Rough figures, taken from calculations and perturbed at random

## quartz (SiO$_{2}$) (space group P3$_{2}$21, No. 154), $\mathrm{C_{Si}}$-$\mathrm{Li_{i}}$
approximate DFT-HSE06 results
remark: C_Si–Li_i can rearrange into a lower defect
binding energy E$_{b}$ for $\mathrm{C_{Si}}^{0}$ + $\mathrm{Li_{i}}^{+}$ → ($\mathrm{C_{Si}}$–$\mathrm{Li_{i}}$)$^{+}$ (> 0 is attractive): 0.33 eV

## 4H-SiC (space group P63mc), N on C's site next to interstitial N
approximate DFT-HSE06 results
remark: N_i can rearrange into a lower defect
binding energy E$_{b}$ for $\mathrm{N_{C}}^{+}$ + $\mathrm{N_{i}}^{+}$ → ($\mathrm{N_{C}}$–$\mathrm{N_{i}}$)$^{2+}$ (> 0 is attractive): -0.48 eV

## hexagonal La$_{2}$O$_{3}$, $\mathrm{H_{i}}$-$\mathrm{H_{i}}$
approximate DFT-HSE06 results
binding energy E$_{b}$ for $\mathrm{H_{i}}^{+}$ + $\mathrm{H_{i}}^{+}$ → ($\mathrm{H_{i}}$–$\mathrm{H_{i}}$)$^{2+}$ (> 0 is attractive): -0.15 eV

## monoclinic ZrO$_{2}$ (space group P2$_{1}$/c, No. 14), $\mathrm{Cl_{O}}$-$\mathrm{Vac_{O}}$
approximate DFT-HSE06 results
binding energy E$_{b}$ for $\mathrm{Cl_{O}}^{0}$ + $\mathrm{Vac_{O}}^{0}$ → ($\mathrm{Cl_{O}}$–$\mathrm{Vac_{O}}$)$^{0}$ (> 0 is attractive): 0.32 eV

## monoclinic HfO$_{2}$ (space group P2$_{1}$/c, No. 14), $\mathrm{Y_{Hf}}$-$\mathrm{Vac_{O}}$
approximate DFT-HSE06 results
binding energy E$_{b}$ for neutral pair from neutral constituents (> 0 is attractive): 4.31 eV

## sinoite (Si$_{2}$N$_{2}$O), $\mathrm{B_{Si}}$-$\mathrm{B_{Si}}$
approximate DFT-HSE06 results
binding energy E$_{b}$ for $\mathrm{B_{Si}}^{-}$ + $\mathrm{B_{Si}}^{-}$ → ($\mathrm{B_{Si}}$–$\mathrm{B_{Si}}$)$^{2-}$ (> 0 is attractive): -1.2 eV

## GaN, $\mathrm{Mn_{Ga}}$-$\mathrm{Ga_{i}}$
approximate DFT-HSE06 results
remark: Mn_Ga–Ga_i(+2) has rearranged away from the named sites
binding energy E$_{b}$ for $\mathrm{Mn_{Ga}}^{-}$ + $\mathrm{Ga_{i}}^{3+}$ → ($\mathrm{Mn_{Ga}}$–$\mathrm{Ga_{i}}$)$^{2+}$ (> 0 is attractive): 3.66 eV

## zircon (ZrSiO$_{4}$), $\mathrm{F_{O}}$-$\mathrm{Vac_{Si}}$
approximate DFT-HSE06 results
remark: F_O–v_Si can rearrange into a lower defect; v_Si(0) can rearrange into a lower defect; the host may rearrange around v_Si(0); v_Si can rearrange into a lower defect
binding energy E$_{b}$ for neutral pair from neutral constituents (> 0 is attractive): 6.52 eV

## CuAu-type In$_{0.5}$Ga$_{0.5}$As, $\mathrm{Vac_{As}}$-$\mathrm{Vac_{In}}$, ordered alloy
approximate DFT-HSE06 results
remark: v_In can rearrange into a lower defect
binding energy E$_{b}$ for $\mathrm{Vac_{As}}^{+}$ + $\mathrm{Vac_{In}}^{-}$ → ($\mathrm{Vac_{As}}$–$\mathrm{Vac_{In}}$)$^{0}$ (> 0 is attractive): 1.83 eV

## α-Al$_{2}$O$_{3}$, $\mathrm{F_{O}}$-$\mathrm{Y_{Al}}$
approximate DFT-HSE06 results
binding energy E$_{b}$ for neutral pair from neutral constituents (> 0 is attractive): 1.05 eV

## monoclinic ordered Hf$_{0.5}$Zr$_{0.5}$O$_{2}$ (space group Pc, No. 7), $\mathrm{Al_{Zr}}$-$\mathrm{W_{Hf}}$, ordered alloy
approximate DFT-HSE06 results
binding energy E$_{b}$ for neutral pair from neutral constituents (> 0 is attractive): 3.03 eV

## zinc-blende GaP (space group F-43m), vacancy of Ga next to a vacancy of P
approximate DFT-HSE06 results
remark: v_Ga can rearrange into a lower defect; v_P can rearrange into a lower defect
binding energy E$_{b}$ for $\mathrm{Vac_{Ga}}^{0}$ + $\mathrm{Vac_{P}}^{+}$ → ($\mathrm{Vac_{Ga}}$–$\mathrm{Vac_{P}}$)$^{+}$ (> 0 is attractive): 1.99 eV

## tetragonal SnO, $\mathrm{F_{O}}$-$\mathrm{Ga_{Sn}}$
approximate DFT-HSE06 results
binding energy E$_{b}$ for $\mathrm{F_{O}}^{+}$ + $\mathrm{Ga_{Sn}}^{-}$ → ($\mathrm{F_{O}}$–$\mathrm{Ga_{Sn}}$)$^{0}$ (> 0 is attractive): 0.87 eV

## h-BN (space group P63/mmc), Mg on B's site next to Si on B's site
approximate DFT-HSE06 results
remark: the host may rearrange around Mg_B–Si_B(-2)
binding energy E$_{b}$ for Fermi energy at the conduction band edge (> 0 is attractive): 0.38 eV

## bixbyite Y$_{2}$O$_{3}$, $\mathrm{Ge_{Y}}$-$\mathrm{H_{i}}$
approximate DFT-HSE06 results
binding energy E$_{b}$ for Fermi energy at mid-gap (> 0 is attractive): 0.28 eV

## GaAs, $\mathrm{S_{As}}$-$\mathrm{Se_{As}}$
approximate DFT-HSE06 results
remark: the host may rearrange around S_As–Se_As(0)
binding energy E$_{b}$ for $\mathrm{S_{As}}^{+}$ + $\mathrm{Se_{As}}^{+}$ + 2 e⁻ → ($\mathrm{S_{As}}$–$\mathrm{Se_{As}}$)$^{0}$ (> 0 is attractive): 0.01 eV

## InP, $\mathrm{O_{P}}$-$\mathrm{S_{P}}$
approximate DFT-HSE06 results
remark: the host may rearrange around O_P–S_P(0)
binding energy E$_{b}$ for $\mathrm{O_{P}}^{0}$ + $\mathrm{S_{P}}^{+}$ + e⁻ → ($\mathrm{O_{P}}$–$\mathrm{S_{P}}$)$^{0}$ (> 0 is attractive): 0.16 eV

## monoclinic Ga$_{2}$O$_{3}$, $\mathrm{Ca_{Ga}}$-$\mathrm{Vac_{Ga}}$
approximate DFT-HSE06 results
remark: Ca_Ga–v_Ga(-4) may not be converged; Ca_Ga–v_Ga can rearrange into a lower defect; v_Ga can rearrange into a lower defect
binding energy E$_{b}$ for $\mathrm{Ca_{Ga}}^{-}$ + $\mathrm{Vac_{Ga}}^{3-}$ → ($\mathrm{Ca_{Ga}}$–$\mathrm{Vac_{Ga}}$)$^{4-}$ (> 0 is attractive): -0.75 eV

## AlN, $\mathrm{Li_{Al}}$-$\mathrm{Ti_{Al}}$
approximate DFT-HSE06 results
binding energy E$_{b}$ for neutral pair from neutral constituents (> 0 is attractive): 3.08 eV

## cubic Sc$_{2}$O$_{3}$, $\mathrm{F_{O}}$-$\mathrm{F_{O}}$
approximate DFT-HSE06 results
binding energy E$_{b}$ for $\mathrm{F_{O}}^{-}$ + $\mathrm{F_{O}}^{-}$ → ($\mathrm{F_{O}}$–$\mathrm{F_{O}}$)$^{2-}$ (> 0 is attractive): 0.02 eV

## monoclinic InGaZnO$_{4}$ (space group P2/m, No. 10), $\mathrm{Si_{Ga}}$-$\mathrm{H_{i}}$, ordered alloy
approximate DFT-HSE06 results
binding energy E$_{b}$ for $\mathrm{Si_{Ga}}^{+}$ + $\mathrm{H_{i}}^{+}$ → ($\mathrm{Si_{Ga}}$–$\mathrm{H_{i}}$)$^{2+}$ (> 0 is attractive): -0.05 eV

## Si, $\mathrm{Au_{Si}}$-$\mathrm{Si_{i}}$
approximate DFT-HSE06 results
binding energy E$_{b}$ for $\mathrm{Au_{Si}}^{-}$ + $\mathrm{Si_{i}}^{0}$ → ($\mathrm{Au_{Si}}$–$\mathrm{Si_{i}}$)$^{-}$ (> 0 is attractive): 2.38 eV

## beta-Si$_{3}$N$_{4}$, $\mathrm{Ge_{Si}}$-$\mathrm{Ti_{Si}}$
approximate DFT-HSE06 results
remark: Ge_Si–Ti_Si(-3) has rearranged away from the named sites; some electrons of Ge_Si–Ti_Si(-3) may be the host's own
binding energy E$_{b}$ for $\mathrm{Ge_{Si}}^{2-}$ + $\mathrm{Ti_{Si}}^{-}$ → ($\mathrm{Ge_{Si}}$–$\mathrm{Ti_{Si}}$)$^{3-}$ (> 0 is attractive): -0.64 eV

## diamond-cubic Ge (space group Fd-3m), C on Ge's site next to interstitial Li
approximate DFT-HSE06 results
binding energy E$_{b}$ for $\mathrm{C_{Ge}}^{0}$ + $\mathrm{Li_{i}}^{+}$ → ($\mathrm{C_{Ge}}$–$\mathrm{Li_{i}}$)$^{+}$ (> 0 is attractive): 0.43 eV

## ZnO, $\mathrm{Li_{Zn}}$-$\mathrm{S_{O}}$
approximate DFT-HSE06 results
remark: Li_Zn–S_O(+3) has rearranged away from the named sites; Li_Zn–S_O(+3) may not be converged; a level of Li_Zn(0) may be missing; Li_Zn probably holds its hole too weakly here; the host may rearrange around S_O(+2)
binding energy E$_{b}$ for $\mathrm{Li_{Zn}}^{0}$ + $\mathrm{S_{O}}^{2+}$ + h⁺ → ($\mathrm{Li_{Zn}}$–$\mathrm{S_{O}}$)$^{3+}$ (> 0 is attractive): 2.62 eV

## cubic CaF$_{2}$ (space group Fm$\bar{3}$m, No. 225), $\mathrm{Vac_{Ca}}$-$\mathrm{H_{i}}$
approximate DFT-HSE06 results
remark: the host may rearrange around v_Ca–H_i(+1); the host may rearrange around v_Ca(0)
binding energy E$_{b}$ for $\mathrm{Vac_{Ca}}^{0}$ + $\mathrm{H_{i}}^{+}$ → ($\mathrm{Vac_{Ca}}$–$\mathrm{H_{i}}$)$^{+}$ (> 0 is attractive): 1.5 eV

## HfSiO4 (space group I41/amd), P on Si's site next to interstitial H
approximate DFT-HSE06 results
binding energy E$_{b}$ for Fermi energy at the valence band edge (> 0 is attractive): 0.09 eV

## rutile GeO2 (space group P42/mnm), F on O's site next to F on O's site
approximate DFT-HSE06 results
binding energy E$_{b}$ for $\mathrm{F_{O}}^{+}$ + $\mathrm{F_{O}}^{+}$ → ($\mathrm{F_{O}}$–$\mathrm{F_{O}}$)$^{2+}$ (> 0 is attractive): -0.17 eV

## rutile SnO2 (space group P42/mnm), In on Sn's site next to N on O's site
approximate DFT-HSE06 results
binding energy E$_{b}$ for neutral pair from neutral constituents (> 0 is attractive): 0.31 eV

## zinc-blende Si$_{0.5}$Ge$_{0.5}$, $\mathrm{Ga_{Si}}$-$\mathrm{O_{i}}$, ordered alloy
approximate DFT-HSE06 results
binding energy E$_{b}$ for $\mathrm{Ga_{Si}}^{-}$ + $\mathrm{O_{i}}^{0}$ → ($\mathrm{Ga_{Si}}$–$\mathrm{O_{i}}$)$^{-}$ (> 0 is attractive): 0.21 eV

## bixbyite In2O3 (space group Ia-3), Zn on In's site next to Zr on In's site
approximate DFT-HSE06 results
binding energy E$_{b}$ for $\mathrm{Zn_{In}}^{-}$ + $\mathrm{Zr_{In}}^{+}$ → ($\mathrm{Zn_{In}}$–$\mathrm{Zr_{In}}$)$^{0}$ (> 0 is attractive): 0.17 eV